* SiO2(01-11) [P3221] deposited on Li3Sb(110) [Fm-3m]: ML-r2SCAN+rVV10 interfacial dipole energy 1.13 eV
* Fm-3m SrS(100) on P212121 BaSiO3(001): ML-r2SCAN+rVV10 interfacial dipole energy 0.88 eV
* C2/c LiTa3O8(110) on I4/mmm Na4OI2(001): ML-r2SCAN+rVV10 interfacial dipole energy 0.89 eV
* MnO(100) [Fm-3m] deposited on GaSb(100) [F-43m], lattice match 4: ML-r2SCAN+rVV10 interfacial dipole energy -1.11 eV
* TiAl(101) [P4/mmm] deposited on ScNiSb(110) [F-43m]: ML-r2SCAN+rVV10 interfacial dipole energy 0.58 eV
* AgAlO2(10-10) [P63/mmc] deposited on MoTe2(0001) [P63/mmc]: ML-r2SCAN+rVV10 interfacial dipole energy 0.10 eV
* K2PtCl4(201) [P4/mmm] deposited on SnO2(100) [P42/mnm], lattice match 3: ML-r2SCAN+rVV10 interfacial dipole energy -1.10 eV
* HfS2(0001) [P-3m1] deposited on Cu3NbSe4(100) [P-43m]: ML-r2SCAN+rVV10 interfacial dipole energy 0.60 eV
* I-42d AgAlTe2(110) on Pca21 PtGeSe(010): ML-r2SCAN+rVV10 interfacial dipole energy -0.39 eV
* ZnO(10-10) [P63mc] deposited on SrCuAs(10-10) [P63/mmc]: ML-r2SCAN+rVV10 interfacial dipole energy 0.78 eV
* ZrSi2(021) [Cmcm] deposited on TiO2(110) [P42/mnm]: ML-r2SCAN+rVV10 interfacial dipole energy -0.14 eV
* TbAsO4(100) [I41/amd] deposited on Li2Te(111) [Fm-3m], lattice match 2: ML-r2SCAN+rVV10 interfacial dipole energy 0.38 eV
* KAs(001) [P212121] deposited on BiOI(001) [P4/nmm]: ML-r2SCAN+rVV10 interfacial dipole energy -2.13 eV
* LaPt2(110) [Fd-3m] deposited on ZnS(110) [F-43m]: ML-r2SCAN+rVV10 interfacial dipole energy -1.55 eV
* LiCoO2(10-14) [R-3m] deposited on CaBi2(100) [Pa-3]: ML-r2SCAN+rVV10 interfacial dipole energy 0.11 eV
* P4/nmm BiOBr(001) on Fd-3m Ge(110): ML-r2SCAN+rVV10 interfacial dipole energy -0.05 eV